Estimated by a model fitted to DFT

At the ML-estimated r2SCAN+rVV10 level, tetragonal Sn(110) grown on cubic Rb₂SnCl₆(111) (remark: this method failed a lab check: work of separation) shows a separation work of 0.25 J/m2.
At the ML-estimated r2SCAN+rVV10 level, hexagonal Pt₂B(101̄0) grown on hexagonal WC(112̄0) shows a separation work of 4.76 J/m2.
At the ML-estimated r2SCAN+rVV10 level, Cmcm BaPd(010) on I-42d CuBS2(110) (remark: this method failed a lab check: work of separation) shows a separation work of 1.12 J/m2.
At the ML-estimated r2SCAN+rVV10 level, F-43m BeTe(100) on I-42m Ag2ZnSnS4(001) shows a separation work of 1.6 J/m2.